Zr4PtGa3 [Pmm2]; ML-r²SCAN; shear modulus of elasticity: 60 GPa